1. YTaTiPd$_{3}$ (space group P4/mmm, #123): ML-r2SCAN estimated band gap E$_{g}$ 0.00 eV
2. NiRh$_{5}$Au$_{6}$ (space group Immm, #71): ML-r2SCAN formation energy 0.12 eV atom⁻¹
3. NiSb$_{2}$(110)/GeSe(100), coincidence cell 2: ML-r2SCAN+rVV10 with HSE06 band edges (remark: this method failed a lab check) n-type Schottky barrier 0.81 eV
4. Co3Sn2Ge (space group P6/mmm): ML-r2SCAN bulk elastic modulus 137 GPa
5. interface of Hg$_{0.375}$Cd$_{0.625}$S$_{0.0625}$Se$_{0.9375}$ with GaAs$_{0.3125}$Sb$_{0.6875}$ on InP(001): ML-HSE06 + SOC (remark: this method failed a lab check) conduction band lineup (GaAs$_{0.3125}$Sb$_{0.6875}$ measured from Hg$_{0.375}$Cd$_{0.625}$S$_{0.0625}$Se$_{0.9375}$) 0.94 eV
6. Y3Sb2As (space group P-3m1), Y and As on each other's sites, charge: 0: ML-r2SCAN total energy change on exchanging the positions of two nearby atoms 6.75 eV
7. Ta$_{2}$Co/InGaP$_{2}$(110) metal-semiconductor junction: ML-r2SCAN interface energy E$_{int}$ 0.46 J/m²
8. monoclinic CsYSn2HgGe2Te7 (space group Pm): ML-DD-r2SCANH with spin-orbit coupling estimated band gap E$_{g}$ 0.79 eV
9. Y$_{3}$CoZn (space group P$\bar{1}$, #2): ML-r2SCAN bulk elastic modulus 52 GPa
10. Zn8Ni14P9 (space group Fmm2): ML-r2SCAN, quasi-harmonic to first order direction-averaged linear expansion coefficient α$_{L}$(300 K) computed with the r2SCAN functional 13.9 10⁻⁶/K
11. interface between Al(111) and B-terminated aluminium diboride-structured AlB$_{2}$(0001): ML-r2SCAN+rVV10 (remark: this method failed a lab check) interface separation energy 2.43 J/m²
12. Ba3SbN (space group P63/mmc), O on N's site: ML-HSE06 (remark: further charges may be stable) (+/0) level relative to the valence band maximum 1.44 eV
13. interface of Ge with AlAs$_{0.1875}$P$_{0.8125}$ on GaAs(110): ML-HSE06 + SOC (remark: this method failed a lab check) conduction band lineup (AlAs$_{0.1875}$P$_{0.8125}$ measured from Ge) -0.23 eV
14. MgCd$_{2}$S$_{3}$ (space group Imm2, #44), Cl on the S site (ClS), optimal growth conditions for forming the defect: ML-r2SCAN with HSE06 band edges (remark: further charges may be stable) defect formation enthalpy with the Fermi energy at midgap -0.04 eV
15. Zr$_{5}$Zn$_{4}$Se (space group P4/mmm, #123): ML-r2SCAN bulk elastic modulus 110 GPa
16. interface of β-Al$_{1.25}$In$_{0.5}$Ga$_{0.25}$O$_{3}$ with β-Al$_{1.25}$Ga$_{0.75}$O$_{3}$ on β-Al$_{0.5}$Ga$_{1.5}$O$_{3}$(001): an ML model of a dielectric-dependent hybrid + SOC (remark: this method failed a lab check) conduction band lineup (β-Al$_{1.25}$Ga$_{0.75}$O$_{3}$ measured from β-Al$_{1.25}$In$_{0.5}$Ga$_{0.25}$O$_{3}$) 0.72 eV